These calculated values have been blurred a little, so none is exact

monoclinic HfO2, (Sn_Hf + Lu_Hf) complex
functional: approximate HSE06
transition level above valence band (+1/0): -0.11 eV

4H-SiC [P63mc], (F_i + Mg_Si) complex
functional: approximate HSE06
transition level above valence band (-1/-3): 2.72 eV

zircon-type HfSiO4, (Ti_Hf + La_Hf) complex
functional: approximate HSE06
transition level above valence band (-1/-2): 4.06 eV

α-quartz SiO2, (H_i + C_Si) complex
functional: approximate HSE06
transition level above valence band (+1/-1): 4.73 eV

Si2N2O [Cmc21], (V_O + Al_Si) complex
functional: approximate HSE06
remark: at or just beyond a band edge in HSE06
transition level above valence band (-1/-2): 6.22 eV

InGaZnO4 [P2/m], (H_i + F_O) complex, an ordered alloy
functional: approximate HSE06
remark: at or just beyond a band edge in HSE06
transition level above valence band (+2/0): 3.37 eV

ordered Hf0.5Zr0.5O2 [Pc], (O_i + O_i) complex, an ordered alloy
functional: approximate HSE06
transition level above valence band (+2/0): 1.46 eV

bixbyite Sc2O3, point defect Zr_Sc
functional: approximate HSE06
transition level above valence band (+1/-1): 5.24 eV